{"formula": "Hf₂Cu₁₈NiSnAu₃", "sg": "P4/mmm, no. 123", "xc": "ML-r2SCAN", "real permittivity ε′ at 633 nm": -9.9}
{"formula": "IrNiIn₂", "sg": "P4/mmm, no. 123", "xc": "ML-r2SCAN", "absorption cross section per unit volume of a small sphere in water from 400 to 700 nm [μm²/μm³]": 19.1}
{"formula": "Sr₃Al₃TaSi₂S₁₄", "sg": "P321, no. 150", "xc": "ML-r2SCAN", "electron polaron effective mass [mₑ]": 4.00}
{"formula": "MgAlTeO₆", "sg": "P4₂nm, no. 102", "xc": "ML-r2SCAN+U", "bulk modulus (K) [GPa]": 177}